# Output of a DFT surrogate for real and hypothetical materials

According to ML-r2SCAN+U, Na9Zr9ZnNi2O24 (P2_1, monoclinic) has a c-axis hole effective mass of 9.3 m0.

At the ML-DFT-r2SCAN level, Tl2BaF4 (P3, trigonal) shows a c-axis hole effective mass of 4.1 m0.

At the ML-r2SCAN+rVV10 level, Cs2ThCl6 (P-3m1) shows a c-axis hole effective mass of 2.71 m0.

At the ML-DFT-r2SCAN level, AcCeErH3S3 (P1, triclinic) shows a c-axis hole effective mass of 15.8 m0.

According to ML-r2SCAN+rVV10, Cs6Te2SeO6 (P-1, triclinic) has a c-axis hole effective mass of 10.4 m0.

According to ML-DFT-r2SCAN, BaCa2Np2BiO9 (P-3m1, trigonal) has a c-axis hole effective mass of 9.4 m0.

According to ML-r2SCAN+rVV10, Ac2H2O4 (Pbca, orthorhombic) has a c-axis hole effective mass of 2.38 m0.

At the ML-DFT-r2SCAN level, Zn2CdN2 (I4/mmm) shows a c-axis hole effective mass of 1.86 m0.